According to ML-r2SCAN, an isolated Ag impurity in cubic iridium (space group Fm-3m, No. 225) has an enthalpy of dissolution of the solute from its elemental form of 1.61 eV.
At the ML-r2SCAN level, a dilute W solute in Mn (space group P4132) shows an enthalpy of dissolution of the solute from its elemental form of 0.62 eV.
At the ML-r2SCAN level, an isolated Sn impurity in body-centered cubic vanadium shows an enthalpy of dissolution of the solute from its elemental form of -0.46 eV.
At the ML-r2SCAN level, an isolated Sb impurity in cubic gold (space group Fm-3m, No. 225) shows an enthalpy of dissolution of the solute from its elemental form of 0.60 eV.
According to ML-r2SCAN, a dilute In solute in W (space group Pm-3n) has an enthalpy of dissolution of the solute from its elemental form of 1.91 eV.
At the ML-r2SCAN level, an isolated P impurity in fcc copper shows an enthalpy of dissolution of the solute from its elemental form of 0.19 eV.
At the ML-r2SCAN level, an isolated Ru impurity in cubic palladium (space group Fm-3m, No. 225) shows an enthalpy of dissolution of the solute from its elemental form of 0.49 eV.